Cl3 Sr1 in Pmmn
functional: ML-r²SCAN
Poisson's ratio: 0.33

RbRaTaS4 in Pnma
functional: ML-r²SCAN+rVV10
Poisson's ratio: 0.32

Ir5 Mn14 Sr1 Tb1 Zn5 in Cmmm
functional: ML-r²SCAN
Poisson's ratio: 0.27

B2 Cu2 Sr1 in Fddd
functional: ML-r²SCAN
Poisson's ratio: 0.29

Ge5 Nb4 Ti2 in Ibam
functional: ML-r²SCAN
Poisson's ratio: 0.24

Ag4Te3 in I-43d
functional: ML-r²SCAN
Poisson's ratio: 0.40

Ca1 Gd1 Ir11 Zn11 in Pmc2_1
functional: ML-r²SCAN
Poisson's ratio: 0.34

CaPt2CuBi in I-4m2
functional: ML-r²SCAN
Poisson's ratio: 0.42

Ba2 O12 P2 Si6 Sr1 in P-3
functional: ML-r²SCAN
Poisson's ratio: 0.24

Ba3Co6V2O8(AsO4)4 in P1
functional: ML-r²SCAN+U
Poisson's ratio: 0.30

Cu2 Pd5 Sb1 in I4/mmm
functional: ML-r²SCAN
Poisson's ratio: 0.37

Fe1 Nb4 Ni2 in R-3m
functional: ML-r²SCAN
Poisson's ratio: 0.34

Au2 Hf3 Mg6 Ni2 Sn2 Y3 in P-6
functional: ML-r²SCAN
Poisson's ratio: 0.28

LaThGa2Al2 in P-3m1
functional: ML-r²SCAN
Poisson's ratio: 0.20

Al3 Sb1 Se6 in Cc
functional: ML-r²SCAN+rVV10
Poisson's ratio: 0.25

B1 Ba2 F1 N2 in I4_132
functional: ML-r²SCAN
Poisson's ratio: 0.37

C9H7ClO2S2 in P2_1
functional: ML-r²SCAN+rVV10
Poisson's ratio: 0.31

ZrSc11 in Cmmm
functional: ML-r²SCAN
Poisson's ratio: 0.27

Ag8 Bi2 P5 Si2 Zr6 in F-43m
functional: ML-r²SCAN
Poisson's ratio: 0.34

Br1 La1 Se1 in P4/nmm
functional: ML-r²SCAN
Poisson's ratio: 0.30

EuRh2Ga3 in Cmcm
functional: ML-r²SCAN
Poisson's ratio: 0.33

Ga6 Mo1 Nb1 in Pmm2
functional: ML-r²SCAN
Poisson's ratio: 0.24

As2 Bi1 Sc6 Se3 in C2/m
functional: ML-r²SCAN
Poisson's ratio: 0.24

Ca4 Pu3 S8 in C2/m
functional: ML-r²SCAN
Poisson's ratio: 0.24

Ge1 Mn2 O4 in C2
functional: ML-r²SCAN+U
Poisson's ratio: 0.35

C1 Mg2 Pt6 in Fm-3m
functional: ML-r²SCAN
Poisson's ratio: 0.35

NbTaMn4 in P-3m1
functional: ML-r²SCAN
Poisson's ratio: 0.15

Mn1 Sc2 Se4 in I-42m
functional: ML-r²SCAN+rVV10
Poisson's ratio: 0.36

BaV(PO4)2 in C2/m
functional: ML-r²SCAN+U
Poisson's ratio: 0.23

Co3 Ga1 Mn5 W2 in Imm2
functional: ML-r²SCAN
Poisson's ratio: 0.26

Ca2 In1 Pt2 in Immm
functional: ML-r²SCAN
Poisson's ratio: 0.32

Mg2 Pd4 Sr3 in C2/m
functional: ML-r²SCAN
Poisson's ratio: 0.31